1. Cs4AuI3 (cesium gold iodide) (Im-3m, cubic), (310) surface: ML-r2SCAN meta-GGA valence band maximum below the vacuum level 4.55 eV
2. ZnTe (zinc telluride) (P6_3mc, hexagonal), (20-21) surface: ML-r2SCAN meta-GGA valence band maximum below the vacuum level 5.39 eV
3. Al2MoO6 (Pbcm), (121) surface: ML-r2SCAN meta-GGA valence band maximum below the vacuum level 7.72 eV
4. PaSn2O2N3 (Cmcm), (010) surface: ML-r2SCAN meta-GGA valence band maximum below the vacuum level 5.87 eV
5. UO2(CrO4) (P1, triclinic), (011) surface: ML-r2SCAN meta-GGA valence band maximum below the vacuum level 8.68 eV
6. PdZrF6 (palladium zirconium fluoride) (R-3, rhombohedral), (21-31) surface: ML-r2SCAN meta-GGA valence band maximum below the vacuum level 7.89 eV
7. CsHgSbS3 (Cmc2_1, orthorhombic), (130) surface: ML-r2SCAN+rVV10 valence band maximum below the vacuum level 4.63 eV
8. Cd2ScPaO6 (cadmium scandium protactinium oxide) (R3, rhombohedral), (01-12) surface: ML-r2SCAN+rVV10 valence band maximum below the vacuum level 5.77 eV
9. Mg3(PO4)2 (Cmce), (011) surface: ML-r2SCAN+U valence band maximum below the vacuum level 7.47 eV
10. Ag2CdSiS4 (P2_1/m, monoclinic), (001) surface: ML-r2SCAN+rVV10 valence band maximum below the vacuum level 5.51 eV
11. MgZn2I6 (Pmmn), (001) surface: ML-r2SCAN+rVV10 valence band maximum below the vacuum level 6.54 eV
12. BaCo2S4 (barium cobalt sulfide) (I422, tetragonal), (100) surface: ML-r2SCAN meta-GGA valence band maximum below the vacuum level 4.89 eV